Values estimated by a neural network for real and hypothetical materials (not simulated directly).

Compound	Symmetry	Case	Theory	Remark	Result
(310)-oriented WFe₄Al surface	F4̄3m	-	ML-r2SCAN meta-GGA	-	surface energy 2.61 J/m2
Ba₂IrC₂	P3̄m1	-	ML-HSE06 hybrid DFT	-	predicted band gap 0.00 eV
Y₂MgS₄	Fd3̄m	F_S center	ML-HSE06 hybrid DFT	further charges may be stable	transition level above valence band (+1/0) 2.78 eV
a-Ta₂O₅–Ga₂O₃–TiO₂–Y₂O₃ (51.9 mol% Ta₂O₅, 33 mol% Ga₂O₃, 11.3 mol% TiO₂, 3.8 mol% Y₂O₃)	-	-	an ML model of a learned potential	-	density 5.79 g/cm³